1. BaTlNaGeS4 [No. 82]: ML-r2SCAN electron mass (in the ab plane) 0.80 m_e
2. Ni2TiMgAs2 [No. 122]: ML-r2SCAN largest clamped film e31f 0.219 C/m²
3. SnMgS2 [No. 11]: ML-r²SCAN+rVV10 distance to the next valence band 0.638 eV
4. PrBi2O4Cl [P4/mmm]: ML-r2SCAN distance to the next conduction band 2.33 eV
5. PbCoSnP [No. 129]: ML-r²SCAN+rVV10 reflectance (450 nm) 53.8 %
6. In6Al4Mg3La15Sr2 [No. 164]: ML-r2SCAN interband ε2 (5 eV) 5.35
7. Al2AcFeO8 [No. 9]: ML-r²SCAN+U shifted to the HSE06 gap birefringence at long wavelengths 0.162
8. Pt2Pd5Ir4Mo2Ag3La2 [No. 123]: ML-r2SCAN mean sound speed 2.44 km/s
9. C12H8CdN8 [No. 15]: ML-r²SCAN+rVV10 predicted gap slope with log volume 1.02 eV
10. Nb5Ge2As2 [No. 64]: ML-r2SCAN sunlight absorbed by an opaque piece 43.7 %
11. Zn6LaCa [No. 38]: ML-r2SCAN volume 19.7 Å³/atom
12. RhSc2Zr2Mg3 [No. 123]: ML-r2SCAN resistivity times mean free path 20.6 ×10⁻¹⁶ Ω m²
13. Ge2In2SnBi4 [No. 12]: ML-r²SCAN+rVV10 highest plasma frequency 5.99 eV
14. Sr2Zn7Al [P-4m2]: ML-r2SCAN interband ε2 (2 eV) 14.5
15. La4AuSeS2 [P2/m]: ML-r²SCAN+rVV10 longitudinal sound speed 4.12 km/s
16. CdNi9Ge2 [No. 123]: ML-r2SCAN elastic constant (C33) 267 GPa
17. SSn4Au [No. 65]: ML-r2SCAN elastic constant (C66) 16.3 GPa
18. AgNiLi3 [No. 69]: ML-r2SCAN density 4.41 g/cm³
19. RbV3O12C2 [No. 173]: ML-r2SCAN density 3.12 g/cm³
20. CdBeO2 [I-42d]: ML-r²SCAN, of the electrons alone, at long wavelengths birefringence 0.050
21. rhenium(0001) on a strontium fluoride (111) substrate: ML-r²SCAN+rVV10 spacing 2.37 Å
22. thulium(III) hydroxide [No. 176]: ML-r2SCAN vibrational free energy (100 K) 164.5 meV/atom
23. SrScPd2Al4 [Amm2]: ML-r²SCAN+rVV10 (remark: probably metallic, and in good metals electrons carry most of the heat) minimum lattice thermal conductivity 0.84 W/(m K)
24. BiTh2Pd2 [No. 127]: ML-r2SCAN absorption of a small sphere in water (700 to 1350 nm) 4.78 μm²/μm³